Surrogate-model predictions

Q: What does ML-predicted r²SCAN+rVV10 give for Cmce Ga(100) on Cmcm YGe(010)?
A: The work of separation is 1.91 J/m2.

Task: estimate the ML-predicted r²SCAN+rVV10 result for hexagonal Tm (10-10)/hexagonal Ti₂InN (0001).
Answer: work of separation 3.23 J/m2